Estimates, from a fitted model

# ML-estimated elastic stiffness constant C11 [gigapascals]; ML-estimated tensile modulus [GPa]; ML-estimated bulk modulus [GPa]
Tl₂RbBr₃: 27.8, 17.5, 15.2
Mg2Ge0.05Si0.95O4: 231, 211, 138